# Approximate values from a learned model for real and hypothetical materials (not simulated directly)

Calculations on tetragonal GeSi7 [I-42m] with ML-r²SCAN yield an electron polaron mass of 0.33 m_e.